## barium zinc lead antimonide BaZnPbSb (I4/mmm), (105)-oriented surface
ML-r2SCAN results
WF: 3.3 eV

## intermetallic RhZn6 (010) (Cmmm)
ML-r2SCAN+rVV10 results
WF: 4.2 eV

## Rh5CuSi3In (40-3) (C2/m)
ML-r2SCAN results
WF: 4.8 eV

## WCo6Pt (Amm2), (100) surface
ML-r2SCAN results
WF: 4.9 eV